# Output of a DFT surrogate (not calculations)

| formula | symmetry | functional | predicted minimum direct band gap [eV] |
|---|---|---|---|
| Cs4RbReO6 | C2/m, #12 | ML-HSE | 3.57 |
| Co4Ta2O9 | P-3c1, #165 | ML-r2SCAN+U | 2.96 |